ML estimates (not simulated directly).

Calculations on Pmmm KAuO2(011) on P63/mmc MoSe2(0001) with ML-r2SCAN+rVV10 with HSE06 band edges yield an Ec(KAuO2) - Ec(MoSe2) of 0.79 eV.